ML estimates for materials that may not exist (not simulated directly)

AgAuSe in C2/m, No. 12 | ML-r2SCAN+rVV10, without spin-orbit coupling, over all directions | electron effective mass m* 0.3 m0
Li₂Te in Fm-3m, No. 225 | ML-DFT (r2SCAN) | electron effective mass m* 0.4 m0
Ce₅C₂Br₉ in Pnma, No. 62 | ML-r2SCAN+U+rVV10 | electron effective mass m* 31 m0
C₂₄H₁₆CoSb₁₀Se₂ in P-1, No. 2 | ML-r2SCAN+rVV10 | electron effective mass m* 1.8 m0
C₇H₂₄NNaO₅S₂ in P-1, No. 2 | ML-r2SCAN+rVV10 | electron effective mass m* 2.6 m0
LaEuRaO₄ in I4mm, No. 107 | ML-DFT (r2SCAN) | electron effective mass m* 16 m0
Fr₂TlZnAgF₉ in Pca2₁, No. 29 | ML-DFT (r2SCAN) | electron effective mass m* 6 m0
C₄H₄N₂O₁₀V₄Zn in Cmcm, No. 63 | ML-r2SCAN+rVV10 | electron effective mass m* 5 m0
Te₅H₆CdCl₃N₃O₂ in C2/c, No. 15 | ML-r2SCAN+rVV10 | electron effective mass m* 1.3 m0
Ge₄OS₃ in C2, No. 5 | ML-HSE06 with spin-orbit coupling where it matters, over all directions | electron effective mass m* 0.5 m0
ScTa₃N₆ in P2₁/m, No. 11 | ML-DFT (r2SCAN) | electron effective mass m* 0.8 m0
Ra₃Bi₂O₆ in I4/mmm, No. 139 | ML-DFT (r2SCAN) | electron effective mass m* 0.4 m0
NH₄GaWS₄ in I-4, No. 82 | ML-r2SCAN+rVV10 | electron effective mass m* 1.6 m0
CsSr4YAs4 in P2/m | ML-DFT (r2SCAN) | electron effective mass m* 0.5 m0
Na2Yb2B2TeO10 in P1 | ML-r2SCAN+U | electron effective mass m* 48 m0
Rb2InPuO6 in Fm-3m | ML-DFT (r2SCAN) | electron effective mass m* 12 m0
Ba₃MnCl₈ in C222, No. 21 | ML-r2SCAN+U+rVV10 | electron effective mass m* 2.6 m0
Pb7SnTe8 in P-1 | ML-r2SCAN+rVV10 | electron effective mass m* 0.19 m0
Bi₂Mo₂O₅(MoO₃)₂ in P2₁/c, No. 14 | ML-DFT (r2SCAN) | electron effective mass m* 4 m0
Rb4Tl6Ru2W3F30 in P-1 | ML-r2SCAN+U | electron effective mass m* 28 m0
PbPtF4 in I4/mcm | ML-DFT (r2SCAN) | electron effective mass m* 0.9 m0
Hg₃Se₂Cl₂ in P-4m2, No. 115 | ML-DFT (r2SCAN) | electron effective mass m* 0.20 m0
Cs₂Y₂OS₃ in P3m1, No. 156 | ML-r2SCAN+rVV10 | electron effective mass m* 0.6 m0
Zn2TiON2 in P21 | ML-DFT (r2SCAN) | electron effective mass m* 1.2 m0